These calculated values have been blurred a little, so none is exact

1. wurtzite gallium nitride, C–F defect pair (C_N–F_N): approximate DFT-HSE06 (1-/1+) level relative to the valence band maximum 3.8 eV
2. h-boron nitride, B–B defect pair (B_N–B_N): approximate DFT-HSE06 (0/1+) level relative to the valence band maximum 0.67 eV
3. β-gallium(III) oxide in No. 12, N–Sn defect pair (N_O–Sn_Ga): approximate DFT-HSE06 (1+/2+) level relative to the valence band maximum 0.89 eV
4. InGaZnO4 in P2/m, vacancy of Ga next to a vacancy of O, an ordered alloy: approximate DFT-HSE06 (remark: the host may rearrange around v_Ga–v_O(+2); a lower state of v_Ga–v_O(+2) may be missing) (0/2+) level relative to the valence band maximum 0.9 eV
5. zinc-blende AlAs in F-43m, O on As's site next to a vacancy of As: approximate DFT-HSE06 (remark: the host may rearrange around O_As–v_As(-1); O_As–v_As(-2) can rearrange into a lower defect; O_As–v_As can rearrange into a lower defect; at or just beyond a band edge in HSE06) (2-/1-) level relative to the valence band maximum 2.62 eV
6. monoclinic hafnia, Y–vacancy defect pair (Y_Hf–Va_O): approximate DFT-HSE06 (2-/1-) level relative to the valence band maximum 5.23 eV
7. 4H-silicon carbide, Mg–Mg defect pair (Mg_Si–Mg_Si): approximate DFT-HSE06 (remark: Mg_Si–Mg_Si can rearrange into a lower defect) (3-/2-) level relative to the valence band maximum 2.31 eV
8. quartz (silica) in No. 154, S-on-O substitution (S_O): approximate DFT-HSE06 (0/1+) level relative to the valence band maximum 1.95 eV
9. ordered Hf0.5Zr0.5O2 in No. 7, C–Ti defect pair (C_O–Ti_Hf), atomically ordered alloy: approximate DFT-HSE06 (remark: some electrons of C_O–Ti_Hf(-3) may be the host's own) (3-/2-) level relative to the valence band maximum 4.84 eV
10. monoclinic zirconium dioxide in No. 14, F–F defect pair (F_O–F_i): approximate DFT-HSE06 (remark: F_O–F_i(+2) can rearrange into a lower defect; F_O–F_i can rearrange into a lower defect) (1+/2+) level relative to the valence band maximum 0.31 eV
11. cubic scandia, Si–Si defect pair (Si_Sc–Si_Sc): approximate DFT-HSE06 (0/2+) level relative to the valence band maximum 5.07 eV
12. hafnium silicate in No. 141, P–Ti defect pair (P_Si–Ti_Hf): approximate DFT-HSE06 (1-/0) level relative to the valence band maximum 6.37 eV
13. hexagonal lanthana, Sr–Zr defect pair (Sr_La–Zr_La): approximate DFT-HSE06 (remark: the host may rearrange around Sr_La–Zr_La(-1)) (2-/1-) level relative to the valence band maximum 5.19 eV
14. c-silicon, Bi–Pt defect pair (Bi_Si–Pt_Si): approximate DFT-HSE06 (remark: at or just beyond a band edge in HSE06) (1+/2+) level relative to the valence band maximum -0.41 eV